Values estimated by a neural network for known or invented materials.

ML-r2SCAN+SOC run on Rb2Na2AlB3Br16 (space group R-3) finished: conduction band spin-splitting energy = 0 meV